| Crystal | Functional | Electron barrier height [eV] |
|---|---|---|
| Re(0001) bonded to SrO(110) (rock salt type) | ML-r²SCAN+rVV10 with HSE06 band edges | 1.33 |
| Ag(001) on NaCl(110) (rock salt structure) | ML-r²SCAN+rVV10 with HSE06 band edges | 2.62 |
| W(110) on ZnO(11−20) (wurtzite structure) | ML-r²SCAN+rVV10 with HSE06 band edges | -0.21 |
| Cd(0001) on HfO2(110) (polar orthorhombic hafnia structure) | ML-r²SCAN+rVV10 with HSE06 band edges | 2.49 |
| V(110) bonded to Al2SiO5(001) (andalusite type) | ML-r²SCAN+rVV10 with HSE06 band edges | 2.91 |
| Ta(110) bonded to BeAl2O4(101) (olivine type) | ML-r²SCAN+rVV10 with HSE06 band edges | 3.99 |
| Pb(111) bonded to SrF2(110) (fluorite type) | ML-r²SCAN+rVV10 with HSE06 band edges | 3.95 |
| Ru(0001) on TiO2(110) (brookite structure) | ML-r²SCAN+rVV10 with HSE06 band edges | 0.54 |